Surrogate-model predictions

We ran estimated r2SCAN+rVV10 on C49-structured TiSi₂(111) covered by TiAl(101) (remark: this method has passed no lab check, and failed one on pairs that react) and found that its ideal work of separation is 3.19 J/m².
When cubic Ir(111)/hexagonal YSi₂(10-11) is calculated with estimated r2SCAN+rVV10, the ideal work of separation is 4 J/m².
When Cmc21 MoP2(010) on R-3m PdCoO2(01-12) is calculated with estimated r2SCAN+rVV10, the ideal work of separation is 1.3 J/m².
When P42/mnm MgF2(100) on R-3m TlBiTe2(0001) is calculated with estimated r2SCAN+rVV10, the ideal work of separation is 0.23 J/m².
When tetragonal Nb₄N₅(100)/tetragonal Ba₃In₂O₆(001) is calculated with estimated r2SCAN+rVV10 (remark: this method failed a lab check: work of separation), the ideal work of separation is 1.68 J/m².
We ran estimated r2SCAN+rVV10 on trigonal Co₂AlSi₂(11-20)/cubic RuGe(100) (remark: this method failed a lab check: work of separation) and found that its ideal work of separation is 3.02 J/m².
When cubic Ir(100)/orthorhombic ZrPtGe(100) is calculated with estimated r2SCAN+rVV10, the ideal work of separation is 5.61 J/m².
We ran estimated r2SCAN+rVV10 on cubic ScAl₃(110)/tetragonal CoPt(101) and found that its ideal work of separation is 3.54 J/m².
We ran estimated r2SCAN+rVV10 on cubic V₃Ge(110)/tetragonal Zr₂Ni(110) and found that its ideal work of separation is 4.02 J/m².
We ran estimated r2SCAN+rVV10 on Fd-3m LaNi2(100) on Pm-3m VIr3(110) and found that its ideal work of separation is 4.22 J/m².
We ran estimated r2SCAN+rVV10 on cubic Gd₂O₃(110)/orthorhombic GeAsSe(001) and found that its ideal work of separation is 0.6 J/m².
When Pmmn TaNi3(001) on I41/amd YSi2(101) is calculated with estimated r2SCAN+rVV10, the ideal work of separation is 3.62 J/m².
We ran estimated r2SCAN+rVV10 on hexagonal Nd(0001)/orthorhombic CaAg(111) and found that its ideal work of separation is 1.44 J/m².
When orthorhombic HfGe₂(010)/tetragonal MnAl(201) is calculated with estimated r2SCAN+rVV10, the ideal work of separation is 2.84 J/m².
When orthorhombic CaZrO₃(010)/orthorhombic Sr₂Nb₂O₇(010) is calculated with estimated r2SCAN+rVV10, the ideal work of separation is 0.99 J/m².
When orthorhombic Ta₅B₆(010)/orthorhombic Co₂Si(101) is calculated with estimated r2SCAN+rVV10, the ideal work of separation is 6.12 J/m².
When orthorhombic Cu₃Sn(001)/tetragonal SrGa₄(103) is calculated with estimated r2SCAN+rVV10, the ideal work of separation is 1.53 J/m².
We ran estimated r2SCAN+rVV10 on cubic ZrIr₃(111)/hexagonal WC(10-10) and found that its ideal work of separation is 4.95 J/m².
When Pm-3m BaMoO3(111) on Pm-3m ScPd3(111) is calculated with estimated r2SCAN+rVV10, the ideal work of separation is 3.36 J/m².
When cubic VN(100)/cubic RbBr(100) is calculated with estimated r2SCAN+rVV10 (remark: this method failed a lab check: work of separation), the ideal work of separation is 0.36 J/m².
We ran estimated r2SCAN+rVV10 on orthorhombic HfSi(210)/hexagonal Nb₃Se₄(10-10) and found that its ideal work of separation is 1.48 J/m².
When P-3m1 CaCd2P2(10-11) on Pnma Sr2Sn(001) is calculated with estimated r2SCAN+rVV10, the ideal work of separation is 0.92 J/m².
When rhombohedral ZrCl₂(0001)/trigonal Pr₂O₃(0001) is calculated with estimated r2SCAN+rVV10, the ideal work of separation is 0.26 J/m².
We ran estimated r2SCAN+rVV10 on C-ended W₂C(110) covered by La(001) (remark: this method has passed no lab check, and failed one on pairs that react) and found that its ideal work of separation is 3.21 J/m².
When trigonal PtSe₂(0001)/cubic LaPt₂(110) is calculated with estimated r2SCAN+rVV10, the ideal work of separation is 1.4 J/m².
We ran estimated r2SCAN+rVV10 on P-62m Pd2Ge(11-21) on P63mc MoN(11-20) and found that its ideal work of separation is 2.67 J/m².
We ran estimated r2SCAN+rVV10 on cubic ErMg(110)/tetragonal Mo₅Si₃(101) and found that its ideal work of separation is 3.18 J/m².
We ran estimated r2SCAN+rVV10 on cubic LaBi(100)/cubic LaH₂(111) and found that its ideal work of separation is 1.27 J/m².
When Fm-3m Au(100) on Im-3m Mo(100) is calculated with estimated r2SCAN+rVV10, the ideal work of separation is 3.57 J/m².
We ran estimated r2SCAN+rVV10 on hexagonal Sc₅Ge₃(10-10)/tetragonal MoO₂(100) and found that its ideal work of separation is 3.29 J/m².
When Pm-3m Ti3AlN(110) on Fm-3m Cs2TeCl6(110) is calculated with estimated r2SCAN+rVV10 (remark: this method failed a lab check: work of separation), the ideal work of separation is 2.45 J/m².
When hexagonal Dy(10-11)/orthorhombic AlInN₂(010) [wurtzite (10-10)] is calculated with estimated r2SCAN+rVV10 (remark: this method failed a lab check: work of separation), the ideal work of separation is 3.2 J/m².